Estimated by a model fitted to DFT

[ML-estimated HSE] zincite (zinc monoxide), Hf-on-Zn substitution complexed with a Zn-site vacancy (Hf_Zn–V_Zn): binding energy of the complex (energy cost of separating the pair) for Fermi level in the middle of the gap = 2.23 eV
[ML-estimated r²SCAN] monoclinic hafnium(IV) oxide, diffusion of interstitial Mn, neutral charge state: migration barrier = 2.61 eV
[surrogate HSE] α-Al2O3 in R-3c, As on Al's site next to interstitial Cu: binding energy of the complex (energy cost of separating the pair) for Fermi level in the middle of the gap = 0.69 eV
[ML-estimated HSE] cubic boron monoarsenide in No. 216, Ca-on-B substitution complexed with a Si-on-B substitution (Ca_B–Si_B) (remark: shallow levels aren't counted): E(+/0) - E_VBM = 0.24 eV
[surrogate HSE] cubic yttrium sesquioxide, Al-on-Y substitution complexed with a Te-on-O substitution (Al_Y–Te_O): binding energy of the complex (energy cost of separating the pair) for Al_Y^{×} + Te_O^{×} ⇌ (Al_Y-Te_O)^{×} = 1.46 eV
[estimated HSE] ZB indium monophosphide, Be-on-In substitution complexed with F in an interstitial position (Be_In–F_i): binding energy of the complex (energy cost of separating the pair) for Be_In′ + F_i^{×} ⇌ (Be_In-F_i)′ = 0.41 eV
[estimated HSE] zinc-blende SiGe, As-on-Si substitution complexed with Na in an interstitial position (As_Si–Na_i), alloy with ordered site occupancy: binding energy of the complex (energy cost of separating the pair) for As_Si^{•} + Na_i^{•} + 2 e⁻ ⇌ (As_Si-Na_i)^{×} = 0.16 eV
[ML-HSE] bixbyite diindium trioxide in No. 206, Te-on-O substitution complexed with N in an interstitial position (Te_O–N_i) (remark: shallow levels aren't counted): E(+/0) - E_VBM = 2.12 eV
[estimated HSE] α-quartz SiO2 in P3221, Sn on Si's site next to a vacancy of Si (remark: shallow levels aren't counted): E(−/2−) - E_VBM = 4.95 eV
[estimated r²SCAN] zircon-type hafnium(IV) silicate, vacancy-mediated Te diffusion on the O sublattice, 2+ charge state: migration barrier = 3.5 eV
[surrogate HSE] antiferrodistortive strontium titanium trioxide, Nb-on-Sr substitution complexed with a Sn-on-Sr substitution (Nb_Sr–Sn_Sr): binding energy of the complex (energy cost of separating the pair) for Nb_Sr^{•••} + Sn_Sr^{••} ⇌ (Nb_Sr-Sn_Sr)^{•••••} = 0.04 eV
[estimated HSE] 4H-carborundum in No. 186, Cr in an interstitial position complexed with Fe in an interstitial position (Cr_i–Fe_i): binding energy of the complex (energy cost of separating the pair) for Cr_i′ + Fe_i^{×} ⇌ (Cr_i-Fe_i)′ = 0.87 eV
[surrogate r²SCAN] garnet Y3Al5O12, diffusion of interstitial Sn, 4+ charge state: migration barrier = 1.64 eV
[surrogate HSE] rhombohedral LaAlO3 in R-3c, Sr on Al's site next to interstitial vanadium (V, which isn't a vacancy) (remark: shallow levels aren't counted): E(2+/+) - E_VBM = 2.49 eV
[ML-estimated r²SCAN] zinc-blende ZnTe, vacancy-mediated Sn diffusion on the Zn sublattice, neutral charge state: migration barrier = 1.5 eV
[ML-estimated HSE] MgO (magnesium monoxide) in No. 225, In-on-Mg substitution complexed with an Y-on-Mg substitution (In_Mg–Y_Mg) (remark: shallow levels aren't counted): E(2+/+) - E_VBM = 5.55 eV
[ML-HSE] diamond cubic elemental silicon, substitutional Ag complexed with substitutional Al (Ag_Si–Al_Si) (remark: shallow levels aren't counted): acceptor ionization energy (0/−) = 0.62 eV
[ML-predicted HSE] tungstenite (tungsten(IV) sulfide) in No. 194, Al-on-W substitution complexed with a P-on-S substitution (Al_W–P_S) (remark: shallow levels aren't counted): acceptor ionization energy (0/−) = 0.21 eV
[ML-HSE] wurtzite beryllium monoxide in No. 186, Mg-on-Be substitution complexed with a S-on-O substitution (Mg_Be–S_O) (remark: shallow levels aren't counted): E(+/0) - E_VBM = 1.75 eV
[surrogate HSE] wurtzite aluminium nitride in No. 186, Be-on-Al substitution complexed with a Ni-on-Al substitution (Be_Al–Ni_Al): binding energy of the complex (energy cost of separating the pair) for Fermi level at the conduction band minimum = -0.83 eV
[ML-r²SCAN] zinc-blende cadmium(II) telluride, vacancy-mediated Ta diffusion on the Cd sublattice, 1+ charge state: migration barrier = 1.46 eV
[surrogate HSE] alpha-gallium mononitride, Mn-on-Ga substitution complexed with a Nb-on-Ga substitution (Mn_Ga–Nb_Ga) (remark: shallow levels aren't counted): E(2+/+) - E_VBM = 0.71 eV
[ML-estimated HSE] HfZrO4 (hafnium zirconate) in No. 7, Ta-on-Hf substitution complexed with a Ti-on-Hf substitution (Ta_Hf–Ti_Hf), alloy with ordered site occupancy (remark: shallow levels aren't counted): E(4−/5−) - E_VBM = 5.53 eV
[surrogate HSE] monoclinic zirconium(IV) oxide, Fe-on-Zr substitution complexed with a Zn-on-Zr substitution (Fe_Zr–Zn_Zr) (remark: shallow levels aren't counted): E(3−/4−) - E_VBM = 3.72 eV